Task: estimate the ML-r²SCAN+rVV10 result for a film of Rh(111) on zircon-type YPO4(100) (remark: this method failed a lab check).
Answer: work of separation 0.92 J/m²

Q: What does ML-r²SCAN+rVV10 give for a film of Ir(111) on rutile-type MgF2(110) (remark: this method failed a lab check)?
A: The work of separation is 0.57 J/m².

Q: What does ML-r²SCAN+rVV10 give for Co(0001) on WB(112) (α-MoB structure) (remark: this method failed a lab check)?
A: The work of separation is 4.37 J/m².

Q: What does ML-r²SCAN+rVV10 give for RuAl(110) on Ga2O3(0001) (corundum structure) (remark: this method failed a lab check)?
A: The work of separation is 1.50 J/m².

Q: What does ML-r²SCAN+rVV10 give for Sn(100) on CaF2(111) (fluorite structure) (remark: this method failed a lab check)?
A: The work of separation is 0.28 J/m².

Task: estimate the ML-r²SCAN+rVV10 result for Pd(111) on Ta-ended TaN(10−11) (tungsten carbide structure) (remark: this method failed a lab check).
Answer: work of separation 4.99 J/m²

Task: estimate the ML-r²SCAN+rVV10 result for Ga(010) on YAlO3(010) (orthorhombic perovskite structure) (remark: this method failed a lab check).
Answer: work of separation 1.77 J/m²

Q: What does ML-r²SCAN+rVV10 give for CuZn(110) on PdCoO2(01−11) (delafossite structure) (remark: this method failed a lab check)?
A: The work of separation is 2.18 J/m².

Q: What does ML-r²SCAN+rVV10 give for a film of Cd(0001) on ZrO2(210) (polar orthorhombic hafnia type) (remark: this method failed a lab check)?
A: The work of separation is 0.70 J/m².

Task: estimate the ML-r²SCAN+rVV10 result for Sb(0001) on RuO2(100) (rutile structure) (remark: this method failed a lab check).
Answer: work of separation 0.81 J/m²

Q: What does ML-r²SCAN+rVV10 give for a film of Al3Sc(111) on rock salt-type VC(001) (remark: this method failed a lab check)?
A: The work of separation is 2.09 J/m².

Task: estimate the ML-r²SCAN+rVV10 result for a film of Pt(111) on N-ended TaN(10−12) (tungsten carbide type) (remark: this method failed a lab check).
Answer: work of separation 2.34 J/m²

Task: estimate the ML-r²SCAN+rVV10 result for Pd(001) on TaN-ended TaN(11−21) (ε-TaN structure) (remark: this method failed a lab check).
Answer: work of separation 3.64 J/m²

Task: estimate the ML-r²SCAN+rVV10 result for a film of Ta(110) on molybdenum disilicide-type WSi2(001) (remark: this method failed a lab check).
Answer: work of separation 4.68 J/m²

Task: estimate the ML-r²SCAN+rVV10 result for a film of Ta(110) on CrB-type VB(101) (remark: this method failed a lab check).
Answer: work of separation 5.08 J/m²

Q: What does ML-r²SCAN+rVV10 give for a film of AgMg(110) on rock salt-type VC(110) (remark: this method failed a lab check)?
A: The work of separation is 2.83 J/m².